{"formula": "Ga4PtO8", "sg": "C2/m", "case": "Pt on Ga's site, in the growth that favours it most", "xc": "ML-r2SCAN with HSE06 band edges", "remark": "further charges may be stable", "formation energy with Fermi level at valence band top (charge +1) [eV]": -1.0}